# Approximate values from a learned model for possibly hypothetical materials

1. SrZnSe$_2$O$_8$ (space group R$\bar{3}$, No. 148): ML-r2SCAN electronic part of the relative permittivity at the r²SCAN level 3.21
2. GaAsO4·H2O (space group P-1): ML-HSE06 ion-clamped dielectric constant 2.93